## Mg1 Se8 Zn7 (space group F-43m), substitutional arsenic impurity at the selenium site, under the most favorable growth conditions for the defect
ML-r²SCAN with HSE06 band edges results
remark: further charges may be stable
defect formation energy ΔH_D,q (q = +1, E_F = E_V): 1.11 eV

## Cd3 Hg1 Te4 (space group Pmn2₁), cadmium vacancy, under the most favorable growth conditions for the defect
ML-r²SCAN+rVV10 with HSE06 band edges results
remark: further charges may be stable
defect formation energy ΔH_D,q (q = +1, E_F = E_V): 1.81 eV

## Li2CaGeO4 (space group I-42m), interstitial H, in the growth that favours it most
ML-r²SCAN with HSE06 band edges results
remark: further charges may be stable
defect formation energy ΔH_D,q (q = +1, E_F = E_V): -1.78 eV

## Ag1 Cu2 P1 S4 (space group Pmn2₁), hydrogen in an interstitial position, under the most favorable growth conditions for the defect
ML-r²SCAN with HSE06 band edges results
remark: further charges may be stable
defect formation energy ΔH_D,q (q = +1, E_F = E_V): 0.84 eV

## Nb2Pd3S8 (space group Pbam), W on Nb's site, in the growth that favours it most
ML-r²SCAN with HSE06 band edges results
remark: further charges may be stable
defect formation energy ΔH_D,q (q = +1, E_F = E_V): -0.46 eV

## Al1 O4 V1 (space group P6₃mc), hydrogen in an interstitial position, under the most favorable growth conditions for the defect
ML-r²SCAN with HSE06 band edges results
remark: further charges may be stable
defect formation energy ΔH_D,q (q = +1, E_F = E_V): -1.87 eV

## Bi6TiO8(PO4)2 (space group C2), interstitial O, in the growth that favours it most
ML-r²SCAN with HSE06 band edges results
remark: further charges may be stable
defect formation energy ΔH_D,q (q = +1, E_F = E_V): 1.60 eV

## LuCl3 (space group Pnma), interstitial Lu, in the growth that favours it most
ML-r²SCAN with HSE06 band edges results
remark: further charges may be stable
defect formation energy ΔH_D,q (q = +1, E_F = E_V): -1.19 eV

## Cd2 Hg1 S1 Se2 (space group Cmc2₁), substitutional lanthanum impurity at the mercury site, under the most favorable growth conditions for the defect
ML-r²SCAN+rVV10 with HSE06 band edges results
remark: further charges may be stable
defect formation energy ΔH_D,q (q = +1, E_F = E_V): 0.26 eV

## As2 Cl1 In1 S4 (space group C2/m), substitutional fluorine impurity at the sulfur site, under the most favorable growth conditions for the defect
ML-r²SCAN+rVV10 with HSE06 band edges results
remark: further charges may be stable
defect formation energy ΔH_D,q (q = +1, E_F = E_V): -0.71 eV

## Cd8 Se1 Te7 (space group F-43m), hydrogen in an interstitial position, under the most favorable growth conditions for the defect
ML-r²SCAN+rVV10 with HSE06 band edges results
remark: further charges may be stable
defect formation energy ΔH_D,q (q = +1, E_F = E_V): 0.97 eV

## Ac2 O3 (space group Ia-3), native oxygen interstitial, under the most favorable growth conditions for the defect
ML-r²SCAN with HSE06 band edges results
remark: further charges may be stable
defect formation energy ΔH_D,q (q = +1, E_F = E_V): 1.21 eV

## Ag3 Nb1 S2 Se2 (space group Cmm2), substitutional iron impurity at the niobium site, under the most favorable growth conditions for the defect
ML-r²SCAN+rVV10 with HSE06 band edges results
remark: further charges may be stable
defect formation energy ΔH_D,q (q = +1, E_F = E_V): 1.55 eV

## Pb1 Se1 (space group Fm-3m), substitutional nitrogen impurity at the selenium site, under the most favorable growth conditions for the defect
ML-r²SCAN+rVV10 with HSE06 band edges results
remark: further charges may be stable
defect formation energy ΔH_D,q (q = +1, E_F = E_V): 4.01 eV

## Sc1 Si1 Te3 (space group P-31m), substitutional fluorine impurity at the tellurium site, under the most favorable growth conditions for the defect
ML-r²SCAN+rVV10 with HSE06 band edges results
remark: further charges may be stable
defect formation energy ΔH_D,q (q = +1, E_F = E_V): 0.93 eV

## Ge1 S7 Sb4 (space group P2₁/m), substitutional chromium impurity at the antimony site, under the most favorable growth conditions for the defect
ML-r²SCAN+rVV10 with HSE06 band edges results
remark: further charges may be stable
defect formation energy ΔH_D,q (q = +1, E_F = E_V): 1.01 eV

## C1 Si1 (space group P6₃mc), substitutional aluminum impurity at the silicon site, under the most favorable growth conditions for the defect
ML-r²SCAN with HSE06 band edges results
remark: further charges may be stable
defect formation energy ΔH_D,q (q = +1, E_F = E_V): 2.05 eV

## Ba2P2TeO9 (space group P-1), Cu on O's site, in the growth that favours it most
ML-r²SCAN with HSE06 band edges results
remark: further charges may be stable
defect formation energy ΔH_D,q (q = +1, E_F = E_V): -0.05 eV

## NaHf2(AsO4)3 (space group R-3c), interstitial H, in the growth that favours it most
ML-r²SCAN with HSE06 band edges results
remark: further charges may be stable
defect formation energy ΔH_D,q (q = +1, E_F = E_V): -2.18 eV

## Al2 Cu2 S3 Te1 (space group C2), hydrogen in an interstitial position, under the most favorable growth conditions for the defect
ML-r²SCAN with HSE06 band edges results
remark: further charges may be stable
defect formation energy ΔH_D,q (q = +1, E_F = E_V): 0.82 eV

## IrPS (space group P213), N on S's site, in the growth that favours it most
ML-r²SCAN with HSE06 band edges results
remark: further charges may be stable
defect formation energy ΔH_D,q (q = +1, E_F = E_V): 2.90 eV

## MgBe2S3 (space group Cc), Li on Mg's site, in the growth that favours it most
ML-r²SCAN with HSE06 band edges results
remark: further charges may be stable
defect formation energy ΔH_D,q (q = +1, E_F = E_V): 0.83 eV

## Al1 B1 O3 (space group R-3c), native boron interstitial, under the most favorable growth conditions for the defect
ML-r²SCAN with HSE06 band edges results
remark: further charges may be stable
defect formation energy ΔH_D,q (q = +1, E_F = E_V): 1.90 eV

## Pd3 S8 Ta2 (space group Pbam), substitutional neodymium impurity at the palladium site, under the most favorable growth conditions for the defect
ML-r²SCAN with HSE06 band edges results
remark: further charges may be stable
defect formation energy ΔH_D,q (q = +1, E_F = E_V): 1.40 eV